Estimated by a model fitted to DFT

[ML-estimated r2SCAN+rVV10] P63/mmc MnAs(10-11) on I4/mmm TiH2(101): ideal work of separation = 1.75 J m⁻²
[ML-estimated r2SCAN+rVV10] Cmce BaB2Se6(001) on P-4m2 AlGaAs2(100) [zincblende (110)]: ideal work of separation = 0.31 J m⁻²
[ML-estimated r2SCAN+rVV10] hexagonal PtSn(101̄0)/cubic Li₂S(110) stack (remark: this method failed a lab check: work of separation): ideal work of separation = 0.89 J m⁻²
[ML-estimated r2SCAN+rVV10] cubic RhSi(110)/monoclinic ZrS₃(001) stack (remark: this method failed a lab check: work of separation): ideal work of separation = 0.88 J m⁻²
[ML-estimated r2SCAN+rVV10] cubic HfB₁₂(100)/triclinic HfZrO₄(001) [baddeleyite (001)] stack (remark: this method failed a lab check: work of separation): ideal work of separation = 2.5 J m⁻²
[ML-estimated r2SCAN+rVV10] monoclinic CoGe(110)/hexagonal Pt₂Ge(101̄0) stack: ideal work of separation = 3.21 J m⁻²
[ML-estimated r2SCAN+rVV10] Li(110) on a LaB₆(111) substrate (remark: this method has passed no lab check, and failed one on pairs that react): ideal work of separation = 1.43 J m⁻²
[ML-estimated r2SCAN+rVV10] Fm-3m LaH2(111) on F-43m BAs(110) (remark: this method failed a lab check: work of separation): ideal work of separation = 1.74 J m⁻²